Machine-learning estimates, not calculations

Calculations on rhombohedral NaHoS2(0001) covered by cubic ZnSe(111)A with surrogate r2SCAN+rVV10 yield a work of separation of 0.58 J m-2.
With surrogate r2SCAN+rVV10, we obtain for Cmcm SrSn(111) on R-3 CaSnO3(10-14) (remark: this method failed a lab check: work of separation) a work of separation of 1.14 J m-2.
With surrogate r2SCAN+rVV10, we obtain for trigonal Ge2As2Te5(0001) covered by orthorhombic Zr2Se(010) (remark: this method failed a lab check: work of separation) a work of separation of 1.83 J m-2.
Calculations on cubic YP(100) covered by monoclinic Ni3Sn4(20-1) with surrogate r2SCAN+rVV10 yield a work of separation of 1.42 J m-2.
Calculations on trigonal AlAsO4(0001) covered by GaSe(0001) [P6_3/mmc] with surrogate r2SCAN+rVV10 yield a work of separation of 0.33 J m-2.
With surrogate r2SCAN+rVV10, we obtain for orthorhombic Rb2S3(010) covered by tetragonal BaHI(001) a work of separation of 0.26 J m-2.
With surrogate r2SCAN+rVV10, we obtain for rhombohedral NaYS2(0001) covered by monoclinic PbTi3O7(001) a work of separation of 0.9 J m-2.
With surrogate r2SCAN+rVV10, we obtain for Pmc21 ScAlN2(100) [wurtzite (11-20)] on Pnma LaInO3(110) a work of separation of 2.56 J m-2.
Calculations on orthorhombic Sb2S3(101) covered by hexagonal NiSb(10-10) with surrogate r2SCAN+rVV10 (remark: this method failed a lab check: work of separation) yield a work of separation of 0.59 J m-2.
Calculations on tetragonal BiOCl(001) covered by cubic YIr2(111) with surrogate r2SCAN+rVV10 (remark: this method failed a lab check: work of separation) yield a work of separation of 1.27 J m-2.
With surrogate r2SCAN+rVV10, we obtain for Cmcm YGe(010) on Fd-3m Ge(110) (remark: this method failed a lab check: work of separation) a work of separation of 1.99 J m-2.
Calculations on a film of Mg(0001) on β-gallia-structured Ga2O3(010) with surrogate r2SCAN+rVV10 (remark: this method failed a lab check: a work of adhesion's change between two substrates) yield a work of separation of 2.5 J m-2.
With surrogate r2SCAN+rVV10, we obtain for Pnma CoB(210) on Fm-3m Pd(100) a work of separation of 4.12 J m-2.
Calculations on cubic TiW(111) [bcc (111)] covered by cubic YMg(100) with surrogate r2SCAN+rVV10 yield a work of separation of 3.3 J m-2.
Calculations on tetragonal RbAgO(110) covered by hexagonal V2GaC(0001) with surrogate r2SCAN+rVV10 (remark: this method failed a lab check: work of separation) yield a work of separation of 3.12 J m-2.
Calculations on rhombohedral Sb2Te3(0001) covered by cubic InTe(100) with surrogate r2SCAN+rVV10 (remark: this method failed a lab check: work of separation) yield a work of separation of 0.31 J m-2.
Calculations on Fd-3m SrPd2(110) on P-4m2 HgCdTe2(100) [zincblende (110)] with surrogate r2SCAN+rVV10 (remark: this method failed a lab check: work of separation) yield a work of separation of 1.69 J m-2.
With surrogate r2SCAN+rVV10, we obtain for a film of V(110) on Ta-terminated Ta2AlC(0001) (remark: this method has passed no lab check, and failed one on pairs that react) a work of separation of 5.24 J m-2.
Calculations on trigonal BaZnO2(10-10) covered by hexagonal Ti2AlN(10-10) with surrogate r2SCAN+rVV10 (remark: this method failed a lab check: work of separation) yield a work of separation of 2.08 J m-2.
With surrogate r2SCAN+rVV10, we obtain for hexagonal Pt2Si3(0001) covered by cubic SrTl(110) a work of separation of 2 J m-2.
Calculations on Fm-3m Rh(111) on P2/c GdTaO4(010) with surrogate r2SCAN+rVV10 (remark: this method failed a lab check: work of separation) yield a work of separation of 1.11 J m-2.
With surrogate r2SCAN+rVV10, we obtain for Pm-3m HfRu(110) on Fm-3m ScN(100) (remark: this method failed a lab check: work of separation) a work of separation of 2.17 J m-2.
Calculations on cubic GaSb(111)A covered by rhombohedral GeSb2Te4(0001) with surrogate r2SCAN+rVV10 yield a work of separation of 0.44 J m-2.
With surrogate r2SCAN+rVV10, we obtain for cubic Li3Sb(110) covered by hexagonal Nb2GaC(10-10) (remark: this method failed a lab check: work of separation) a work of separation of 1.18 J m-2.